Neither calculated nor measured, every value below is a machine-learned model's estimate of what the named method would find. Some random noise has been added.

Our estimated r2SCAN estimate of the segregation energy (minimum dopant energy over interface sites minus its energy within the semiconductor) for Zr5Te4 (relaxed from COD 8101423) on Si(001) with interstitial Cu at the interface (remark: an idealized interface) is about -2.47 eV.
With exchange and correlation described by estimated r2SCAN, the interfacial segregation energy for vanadium at an interstitial site in the interfacial region of ZrMo2/SiGe(001) (remark: an idealized interface) is -2.18 eV.
As for interstitial Co at an interface site in the amorphous Al0.6Ti0.4O1.7/Si(001) stack (remark: an idealized interface; a learned potential made the glass), the interfacial dopant segregation energy with estimated r2SCAN comes out at 0.0 eV.
Using estimated r2SCAN, we find that the interface segregation energy (lowest-energy interface site minus semiconductor bulk site) for an interface between ErSi (CrB type) and Ge(110) containing one Cr atom in an interstitial position (remark: an idealized interface) is about -2.7 eV.
Estimated r2SCAN puts the interface segregation energy for the Ti_i defect sitting between the amorphous HfO1.22N0.52 film and the SiGe(001) surface (remark: an idealized interface; a learned potential made the glass) at -2.4 eV.
Modelling the F interstitial in the interfacial region of amorphous Y2Zr2O7/Si3Ge(001) (remark: an idealized interface; a learned potential made the glass) with estimated r2SCAN, one finds that the bulk-to-interface transfer energy (dopant energy at the best interface site minus that in the semiconductor) is -1.5 eV.
For the interfacial segregation energy (energy at the preferred interface site, taking the semiconductor interior as zero) of the Pt3In (relaxed from COD 9009698)/Si(110) heterointerface hosting the Cr_i defect (remark: an idealized interface), estimated r2SCAN yields -2.1 eV.
Estimated r2SCAN puts the segregation energy (final minus initial energy as the dopant leaves the semiconductor interior for the best interface site) for the N interstitial in the interfacial region of amorphous Nb2O5/Si(001) (remark: an idealized interface; a learned potential made the glass) at -0.6 eV.
Result for the CuAl/Si(111) interface with one Sb atom in place of a host Si atom (remark: an idealized interface), estimated r2SCAN level, minimum segregation energy (interface minus semiconductor interior, at the most favourable site): about -0.8 eV.
The estimated r2SCAN functional places the bulk-to-interface transfer energy (dopant energy at the best interface site minus that in the semiconductor) for Mn at an interstitial site at the interface of Ge(001) with an overlayer of V3Si (remark: an idealized interface) at -3.9 eV.
If estimated r2SCAN is used for a single O interstitial at the interface that Si(111) forms with Gd5Si3 (relaxed from COD 1533596) (remark: an idealized interface), the resulting energy of segregation (dopant at the optimal interface site minus dopant in the semiconductor) is about -1.9 eV.
Here the segregation energy (final minus initial energy as the dopant leaves the semiconductor interior for the best interface site) for an extra Hf atom between lattice sites at the boundary between Ge(110) and a film of FeGe (remark: an idealized interface) is given by estimated r2SCAN as about -4.03 eV.
The estimated r2SCAN prediction for the segregation energy per dopant atom of the Cu interstitial at the interface of Si(001) with an overlayer of Ta2Co (remark: an idealized interface) is -1.9 eV.
